Rough figures, taken from calculations and perturbed at random.

Entry for the oxygen-titanium pair (O<sub>i</sub>–Ti<sub>Zr</sub>) in monoclinic ZrO<sub>2</sub> (P2<sub>1</sub>/c) (remark: the host may rearrange around Ti_Zr–O_i(-3)): approximate r2SCAN transition level above valence band (-2/-3) = 3.6 eV.
System: Ge on Si's site next to interstitial Ni in diamond cubic Si (Fd-3m) (remark: Ge_Si–Ni_i(0) is lower with its parts further apart); functional: approximate HSE06; binding energy (positive if they attract) (between neutral defects): 0.5 eV.
Approximate HSE06 (Ansatz, on a learned potential's structure, mesh ang: 24) predicts the segregation energy per defect for a Σ3(112) grain boundary in W with N at interstitial site 1 to be about -2.4 eV.
The approximate r2SCAN value of the transition level above valence band (+2/0) for the nitrogen-aluminum pair (N<sub>O</sub>–Al<sub>Sc</sub>) in cubic Sc<sub>2</sub>O<sub>3</sub> (Ia-3) is about 1.48 eV.
The approximate r²SCAN with HSE06 band edges data give the electron barrier for La on AlP(110) (remark: this method failed a lab check: a barrier's change between two contacts on one III–V crystal; this method failed a lab check: a barrier's change between two nitrides or other such compounds on Si or Ge) as about 0.85 eV.
For the transition level above valence band (-1/-2) of the vacancy-phosphorus pair (V<sub>Ge</sub>–P<sub>Si</sub>) in zinc-blende SiGe (F-43m, alloy in an ordered configuration) (remark: P_Si–v_Ge(-1) can rearrange into a lower defect; P_Si–v_Ge(-2) can rearrange into a lower defect), approximate HSE06 yields about 1.13 eV.
In approximate r2SCAN, the free energy of segregation to grain boundaries associated with Ag alloyed with Ni (T = 800 K) is about -0.15 eV.
Modelling CuSbS<sub>2</sub>(001) on RbLuSe<sub>2</sub>(10-14) with approximate r²SCAN+rVV10 with HSE06 band edges, one finds that the valence offset (film less substrate) is -0.9 eV.
The predicted binding energy (positive if they attract) (between neutral defects) for the zirconium-sulfur pair (Zr<sub>Si</sub>–S<sub>O</sub>) in alpha-quartz SiO<sub>2</sub>, using approximate HSE06, is 0.50 eV.
In the case of AlGaN<sub>2</sub>(000-1) covered by VRh<sub>3</sub> (remark: this method failed its lab check), the electron barrier from approximate r²SCAN with HSE06 band edges is about 1.57 eV.
The binding energy (positive if they attract) (Fermi level at the conduction band's bottom) that approximate HSE06 assigns to a vacancy of N next to a vacancy of Si in beta-Si3N4 (P63/m) (remark: v_Si(-4) may not be converged; v_Si can rearrange into a lower defect) is about -1.0 eV.
